Q: What does ML-DFT (r2SCAN) give for Sc2Cu6Si3 in I41md?
A: The unscreened intraband plasma energy is 3.7 eV.

Q: What does ML-DFT (r2SCAN) give for TbCo2In2 in I4/mmm, tetragonal?
A: The unscreened intraband plasma energy is 2.8 eV.

Q: What does ML-DFT (r2SCAN) give for Ba<sub>3</sub>Pt<sub>4</sub>Ga<sub>4</sub> in C2/m, monoclinic?
A: The unscreened intraband plasma energy is 3.1 eV.

Q: What does ML-DFT (r2SCAN) give for PdAg<sub>3</sub>Zn<sub>4</sub> in P2<sub>1</sub>, monoclinic?
A: The unscreened intraband plasma energy is 7.0 eV.

Q: What does ML-DFT (r2SCAN) give for NaPdAl<sub>4</sub>Ga<sub>2</sub> in P4/mmm, tetragonal?
A: The unscreened intraband plasma energy is 5.3 eV.

Task: estimate the ML-DFT (r2SCAN) result for Ca<sub>3</sub>MnZn<sub>9</sub>Rh in Pmn2<sub>1</sub>, orthorhombic.
Answer: unscreened intraband plasma energy 3.1 eV

Q: What does ML-DFT (r2SCAN) give for Au4GeAs7 in P1?
A: The unscreened intraband plasma energy is 2.9 eV.

Task: estimate the ML-DFT (r2SCAN) result for Sr<sub>2</sub>NiH<sub>6</sub> in Fm-3m, cubic.
Answer: unscreened intraband plasma energy 3.4 eV